Surrogate-model predictions

## RuSe2(100) (Pa-3) grown on Cu2CdSiTe4(001) (I-42m)
estimated r2SCAN+rVV10 results
work of interfacial separation: 1.02 J m⁻²

## Ta2B(001) (I4/mcm) grown on Ca(100) (Fm-3m)
estimated r2SCAN+rVV10 results
work of interfacial separation: 2.41 J m⁻²

## CrB4(101) (Pnnm) grown on Cu2SnTe3(101) (Imm2)
estimated r2SCAN+rVV10 results
work of interfacial separation: 1.57 J m⁻²

## P63/mmc CuScO2(10-10) on P63/mmc MoSe2(0001)
estimated r2SCAN+rVV10 results
work of interfacial separation: 0.4 J m⁻²

## Pd(100) (Fm-3m) grown on Nb5B6(010) (Cmmm)
estimated r2SCAN+rVV10 results
work of interfacial separation: 4.97 J m⁻²

## HfB12(100) (Fm-3m) grown on Ca(100) (Fm-3m)
estimated r2SCAN+rVV10 results
work of interfacial separation: 2.64 J m⁻²

## Mo5Si3(110) (I4/mcm) grown on SrCl2(110) (Fm-3m)
estimated r2SCAN+rVV10 results
remark: this method failed a lab check: work of separation
work of interfacial separation: 0.93 J m⁻²

## Ba(110) on a KCl(001) substrate
estimated r2SCAN+rVV10 results
remark: this method failed a lab check: a work of adhesion's change between two substrates
work of separation (WoS): 0.22 J m⁻²

## Sc2O2S(0001) (P63/mmc) grown on KO(111) (Cmce)
estimated r2SCAN+rVV10 results
work of interfacial separation: 0.36 J m⁻²

## Pm-3m VTc(111) on Cmcm TaB(111)
estimated r2SCAN+rVV10 results
work of interfacial separation: 5.25 J m⁻²

## Rh2P(110) (Fm-3m) grown on KNdTe2(10-14) (R-3m)
estimated r2SCAN+rVV10 results
remark: this method failed a lab check: work of separation
work of interfacial separation: 1.2 J m⁻²

## Ho(10-11) (P63/mmc) grown on TiSi(001) (Pnma)
estimated r2SCAN+rVV10 results
work of interfacial separation: 2.94 J m⁻²